Surrogate-model predictions

Task: estimate the estimated r2SCAN+rVV10 result for a CaCN₂(011̄2)/YAlO₃(100) stack.
Answer: separation work 1.64 J/m2

Q: What does estimated r2SCAN+rVV10 give for the Ni(111)–MgTiO₃(101̄4) interface (remark: this method failed a lab check: a work of adhesion's change between two substrates)?
A: The ideal work of separation (W_sep) is 1.28 J/m2.

Q: What does estimated r2SCAN+rVV10 give for a ZrMo₂(111)/LaSb(100) stack?
A: The separation work is 2.45 J/m2.

Task: estimate the estimated r2SCAN+rVV10 result for a MgSb₂O₆(001)/BaHfN₂(001) stack.
Answer: separation work 1.54 J/m2

Q: What does estimated r2SCAN+rVV10 give for Fd-3m LaMg2(111) on P63/mmc PtSb(10-10)?
A: The separation work is 2.43 J/m2.

Q: What does estimated r2SCAN+rVV10 give for a Cr₂AlC(0001)/NbRuSb(110) stack (remark: this method failed a lab check: work of separation)?
A: The separation work is 4.09 J/m2.

Q: What does estimated r2SCAN+rVV10 give for R-3m RbSmSe2(0001) on R-3 NiTiO3(0001)?
A: The separation work is 0.74 J/m2.

Q: What does estimated r2SCAN+rVV10 give for the Ni(111)–B-terminated ReB₂(0001) interface (remark: this method has passed no lab check, and failed one on pairs that react)?
A: The ideal work of separation (W_sep) is 4.19 J/m2.

Task: estimate the estimated r2SCAN+rVV10 result for Pnma PdSi(011) on P6/mmm ScB2(11-20).
Answer: separation work 4 J/m2

Task: estimate the estimated r2SCAN+rVV10 result for a K₃Bi(0001)/SrSe(100) stack.
Answer: separation work 0.27 J/m2

Task: estimate the estimated r2SCAN+rVV10 result for a Ti₂C(110)/ScSb(100) stack.
Answer: separation work 2.11 J/m2

Q: What does estimated r2SCAN+rVV10 give for Fm-3m HoAs(100) on Immm LiC(011) (remark: this method failed a lab check: work of separation)?
A: The separation work is 0.53 J/m2.

Task: estimate the estimated r2SCAN+rVV10 result for Fm-3m Co2MnSn(111) on Fm-3m PbS(111) (remark: this method failed a lab check: work of separation).
Answer: separation work 1.92 J/m2

Q: What does estimated r2SCAN+rVV10 give for a CdP₂(010)/Ca₄As₂O(001) stack?
A: The separation work is 0.8 J/m2.

Task: estimate the estimated r2SCAN+rVV10 result for the Re(0001)–WSi₂(101) interface (remark: this method has passed no lab check, and failed one on pairs that react).
Answer: ideal work of separation (W_sep) 4.52 J/m2

Task: estimate the estimated r2SCAN+rVV10 result for an YMg(110)/ScAuSn(100) stack (remark: this method failed a lab check: work of separation).
Answer: separation work 2.05 J/m2

Task: estimate the estimated r2SCAN+rVV10 result for Pm-3m ScRh3(100) on Pnma GdScO3(100) (remark: this method failed a lab check: work of separation).
Answer: separation work 1.95 J/m2

Task: estimate the estimated r2SCAN+rVV10 result for a SrMg₂As₂(101̄1)/RbTbSe₂(101̄1) stack.
Answer: separation work 0.65 J/m2

Task: estimate the estimated r2SCAN+rVV10 result for Pnma CaZrO3(001) on Pna21 BiInO3(010).
Answer: separation work 2.71 J/m2

Q: What does estimated r2SCAN+rVV10 give for a Lu(0001)/CrO₂(100) stack?
A: The separation work is 4.34 J/m2.

Q: What does estimated r2SCAN+rVV10 give for an Yb(110)/MoSi₂(001) stack?
A: The separation work is 2.42 J/m2.

Q: What does estimated r2SCAN+rVV10 give for a SmRh(111)/K₃As(0001) stack (remark: this method failed a lab check: work of separation)?
A: The separation work is 1.1 J/m2.

Task: estimate the estimated r2SCAN+rVV10 result for a CaMg₂As₂(101̄1)/KHoS₂(101̄4) stack.
Answer: separation work 0.77 J/m2

Task: estimate the estimated r2SCAN+rVV10 result for a CoGe(110)/BAs(110) stack (remark: this method failed a lab check: work of separation).
Answer: separation work 2 J/m2